Machine-learning estimates, not calculations

| compound | symmetry | system | method | remark | result |
|---|---|---|---|---|---|
| zinc-blende AlAs | - | nearest-neighbor pair of a F interstitial and Mg in place of one Al atom | ML-HSE06 | - | neutral binding energy 1.63 eV |
| anatase TiO2 | - | Al on Ti's site next to Sn on Ti's site | estimated HSE06 | shallow levels aren't counted | 0/-1 thermodynamic level (from VBM) 0.78 eV |
| HfZrO4 | Pc | F on O's site next to interstitial Cu, an ordered alloy | ML-estimated HSE06 | - | association energy for F_O(+1) + Cu_i(+2) → F_O–Cu_i(+3) -0.28 eV |
| monoclinic ZrO2 | - | Na in place of one Zr atom paired with Si replacing a Zr atom | ML-estimated HSE06 | - | binding energy evaluated at mid-gap 0.92 eV |
| monoclinic HfO2 | - | C at a Hf site next to a Mn atom at an interstitial site | ML-estimated HSE06 | - | energy gain upon C_Hf(-2) + Mn_i(0) → C_Hf–Mn_i(-2) 2.6 eV |
| silicon | - | Mn on Si's site next to interstitial H | ML-estimated HSE06 | shallow levels aren't counted | depth of the +1/0 level below the CBM 0.9 eV |
| diamond-cubic Ge | Fd-3m | Ta substituting for Ge paired with one Be atom in an interstitial position at nearest-neighbour distance | estimated HSE06 | - | complex binding energy with E_F at the valence band's top -0.21 eV |
| alpha-quartz GeO2 | - | first-neighbour pair formed by Li at an interstitial site and Y substituting for Ge | surrogate HSE06 | shallow levels aren't counted | +1/0 thermodynamic level (from VBM) 1.26 eV |
| diamond | - | As in interstitial configuration carrying total charge 0 | ML-r2SCAN | - | energy barrier for diffusion (excluding formation) 4.44 eV |
| antiferrodistortive SrTiO3 | - | K at a site normally held by Sr paired with one Te atom in place of a host O atom at nearest-neighbour distance | ML-estimated HSE06 | - | binding energy of the +3 complex 0.25 eV |
| θ-Al2O3 | - | F at an O site next to Sr at an Al site | surrogate HSE06 | - | binding energy for F_O(+1) + Sr_Al(-1) → F_O–Sr_Al(0) 1.37 eV |
| bulk 2H-WS2 | - | complex of aluminum at a tungsten site and a Se_S substitution | estimated HSE06 | - | equilibrium binding energy at the valence band's top 0.02 eV |
| zinc-blende SiGe | F-43m | Cd_Si-Sc_Ge pair, an ordered alloy | surrogate HSE06 | shallow levels aren't counted | position of the -1/-2 level above the VBM 0.75 eV |
| wurtzite GaN | P63mc | fluorine at a nitrogen site next to an oxygen interstitial | ML-estimated HSE06 | shallow levels aren't counted | ε(+2/0) above the valence band maximum 0.79 eV |
| β-Si3N4 | P63/m | complex of a Mg_Si substitution and Ta in place of one Si atom | ML-predicted HSE06 | shallow levels aren't counted | ε(-1/-2) above the valence band maximum 4.98 eV |
| Sc2O3 | - | I on O moving with a neighbouring V_O with charge +1, bixbyite | ML-HSE06 | - | kinetic barrier to long-range diffusion 3.24 eV |